Q: What does ML-r2SCAN+U give for Ni$_6$Sc$_7$Gd$_6$As$_9$O$_{39}$ (No. 10)?
A: The estimated band gap is 2.6 eV.

Task: estimate the ML-r2SCAN result for TmHf12Ga5Sn4Pd3 (P3m1) (remark: 4f levels left out).
Answer: estimated band gap 0.0 eV

Task: estimate the ML-r2SCAN+rVV10 result for the strontium yttrium telluride Sr$_3$Y$_4$Te$_8$ (No. 12).
Answer: estimated band gap 0.0 eV

Q: What does ML-r2SCAN give for YLu2CdCN5 (P-1)?
A: The estimated band gap is 1.9 eV.